Machine-learning estimates, not calculations

When P42/mnm ZnSb2O6(100) on F-43m NdPdBi(100) is calculated with ML-r²SCAN+rVV10, the work per unit area to separate the interface into two free surfaces is 2.18 J/m². When a film of Ir(111) on LaPt2(110) is calculated with ML-r²SCAN+rVV10, the work per unit area to separate the interface into two free surfaces is 3.82 J/m². We ran ML-r²SCAN+rVV10 on a film of Ti3InN(100) on YB6(111) and found that its work per unit area to separate the interface into two free surfaces is 2.63 J/m². We ran ML-r²SCAN+rVV10 on La(001) on ZnO(10−10) (wurtzite structure) (remark: this method failed a lab check: a work of adhesion's change between two substrates) and found that its reversible work per unit area to separate the interface into two free surfaces is 1.86 J/m². We ran ML-r²SCAN+rVV10 on Y(0001) on TaN-ended Ta2N(10−11) (ε-Fe2N structure) (remark: this method has passed no lab check, and failed one on pairs that react) and found that its reversible work per unit area to separate the interface into two free surfaces is 3.1 J/m². When Fm-3m ZrB12(100) on P-3m1 Sb2Te(0001) is calculated with ML-r²SCAN+rVV10, the work per unit area to separate the interface into two free surfaces is 0.99 J/m². We ran ML-r²SCAN+rVV10 on a film of TiW(110) [bcc (110)] on Li2AgSb(100) (remark: this method failed a lab check: work of separation) and found that its work per unit area to separate the interface into two free surfaces is 2.06 J/m². When a film of V3B2(201) on InP(110) is calculated with ML-r²SCAN+rVV10 (remark: this method failed a lab check: work of separation), the work per unit area to separate the interface into two free surfaces is 2.62 J/m².